Machine-learning estimates for possibly hypothetical materials (not simulated directly).

According to ML-r2SCAN with HSE06 band edges, c-BN(001) contacted by Mo₂Si (remark: this method failed a lab check) has an electron Schottky barrier of 3.21 eV. At the ML-r2SCAN with HSE06 band edges level, 4H-SiC(0001̄) contacted by ScAs (remark: this method failed a lab check) shows an electron Schottky barrier of 2.25 eV. According to ML-r2SCAN with HSE06 band edges, AlGaAs₂(001) contacted by PdGa (remark: this method failed a lab check) has an electron Schottky barrier of 1.03 eV. At the ML-r2SCAN with HSE06 band edges level, CdTe(001) contacted by TaV₂ (remark: this method failed a lab check) shows an electron Schottky barrier of 0.49 eV. According to ML-r2SCAN with HSE06 band edges, AlSb(001) contacted by Ni₂Ga₃ (remark: this method failed a lab check) has an electron Schottky barrier of 0.95 eV. At the ML-r2SCAN with HSE06 band edges level, AlN(0001̄) contacted by ScPd₂Ga (remark: this method failed a lab check) shows an electron Schottky barrier of 1.98 eV. According to ML-r2SCAN with HSE06 band edges, AlGaN₂(101̄0) contacted by YSb (remark: this method failed a lab check) has an electron Schottky barrier of 1.79 eV. At the ML-r2SCAN with HSE06 band edges level, BeTe(110) contacted by PdSn₃ (remark: this method failed a lab check) shows an electron Schottky barrier of 1.79 eV. According to ML-r2SCAN with HSE06 band edges, Si(111) contacted by PtZn (remark: this method failed a lab check) has an electron Schottky barrier of 0.69 eV. According to ML-r2SCAN with HSE06 band edges, ZnTe(110) contacted by Nb₃Te (remark: this method failed a lab check) has an electron Schottky barrier of 1.19 eV. According to ML-r2SCAN with HSE06 band edges, GaN(0001) contacted by Ir₂Si (remark: this method failed a lab check) has an electron Schottky barrier of 1.23 eV. At the ML-r2SCAN with HSE06 band edges level, Cd₂SeTe(110) contacted by RhSn₂ (remark: this method failed a lab check) shows an electron Schottky barrier of 0.03 eV. At the ML-r2SCAN with HSE06 band edges level, VSb2 on GaN(0001) (remark: this method failed a lab check) shows an electron Schottky barrier of 0.59 eV. According to ML-r2SCAN with HSE06 band edges, diamond(100) contacted by HfIr₃ (remark: this method failed a lab check) has an electron Schottky barrier of 4.34 eV. At the ML-r2SCAN with HSE06 band edges level, AlGaN₂(0001) contacted by ErAu (remark: this method failed a lab check; 4f levels left out) shows an electron Schottky barrier of 1.66 eV. At the ML-r2SCAN with HSE06 band edges level, AlGaN₂(101̄0) contacted by ScNiSi (remark: this method failed a lab check) shows an electron Schottky barrier of 1.93 eV.